Machine-learning estimates, not calculations

[surrogate r2SCAN+rVV10] Cu₂SiS₃(010) on a SrZn₂As₂(0001) substrate: work of separation = 0.6 J m-2
[surrogate r2SCAN+rVV10] Th(111) on a Mg(0001) substrate: work of separation = 1.7 J m-2
[surrogate r2SCAN+rVV10] ZrC(100) on a NiGe(001) substrate: work of separation = 2.1 J m-2
[surrogate r2SCAN+rVV10] HoAs(100) on a Bi₂Ir₂O₇(110) substrate: work of separation = 2.3 J m-2
[surrogate r2SCAN+rVV10] CuS(0001) on a Si(111) substrate (remark: this method failed a lab check: work of separation): work of separation = 2.5 J m-2
[surrogate r2SCAN+rVV10] SrO(001) covered by AgMg(110) (remark: this method failed a lab check: a work of adhesion's change between two substrates): work of separation = 0.7 J m-2
[surrogate r2SCAN+rVV10] MoSi₂(001) on a Fe₃Al₂Si₄(021) substrate: work of separation = 3.1 J m-2
[surrogate r2SCAN+rVV10] CuAu₃(111) on a Pt₂B(0001) substrate: work of separation = 3.5 J m-2
[surrogate r2SCAN+rVV10] Fm-3m Pt(110) on Cmcm AgCuS(001) (remark: this method failed a lab check: work of separation): work of separation = 2.8 J m-2
[surrogate r2SCAN+rVV10] C2/m Nb6C5(11-1) on Fm-3m Au(100): work of separation = 3.1 J m-2
[surrogate r2SCAN+rVV10] LaPO₄(001) covered by Bi(0001) (remark: this method failed a lab check: a work of adhesion's change between two substrates): work of separation = 0.3 J m-2
[surrogate r2SCAN+rVV10] TaN(11-20) [P-6m2] on a Ti(10-11) substrate: work of separation = 4.9 J m-2
[surrogate r2SCAN+rVV10] V(100) on a Nb₂C(201) substrate: work of separation = 5.3 J m-2
[surrogate r2SCAN+rVV10] La₂BiO₂(101) on a δ-NbN(100) substrate: work of separation = 1 J m-2
[surrogate r2SCAN+rVV10] NbIr(101) on a LaCd(111) substrate: work of separation = 2.7 J m-2
[surrogate r2SCAN+rVV10] TaTe₄(110) on a V₃Ge(110) substrate: work of separation = 3.6 J m-2
[surrogate r2SCAN+rVV10] CoAl(110) on a Ni₃Se₂(01-12) substrate: work of separation = 2.2 J m-2
[surrogate r2SCAN+rVV10] K₂Te(110) on an YScO₃(001) substrate: work of separation = 0.9 J m-2
[surrogate r2SCAN+rVV10] Fm-3m Na2Te(111) on P-3m1 Nd2O3(0001): work of separation = 0.4 J m-2
[surrogate r2SCAN+rVV10] I4/mmm Li2CN2(101) on Pmn21 Cu2MgSiSe4(010): work of separation = 0.3 J m-2
[surrogate r2SCAN+rVV10] V₃Si(100) on a Co₂FeAl(111) substrate: work of separation = 5 J m-2
[surrogate r2SCAN+rVV10] bcc W(110) on a GeF₂(101) substrate (remark: this method failed a lab check: work of separation): work of separation = 1.3 J m-2
[surrogate r2SCAN+rVV10] Im-3m Mo(110) on P-31m SrSb2O6(11-20) (remark: this method failed a lab check: work of separation): work of separation = 3.5 J m-2
[surrogate r2SCAN+rVV10] ZrTe(10-11) on a ScAlN₂(100) [wurtzite (11-20)] substrate (remark: this method failed a lab check: work of separation): work of separation = 1.9 J m-2